# Neural-network predictions for real and hypothetical materials

[ML-r2SCAN] BaAu4Si12 in Im-3: imaginary part of the dielectric constant due to interband transitions at 0.75 eV = 50.1
[ML-r2SCAN] Sr2ReB6 in #55: imaginary part of the dielectric constant due to interband transitions at 0.75 eV = 14.9